Au3 P6 Si3 Sn2 (I-43m) was studied in ML-r²SCAN+rVV10, where its estimated E$_{gap}$ equals 0.3 eV.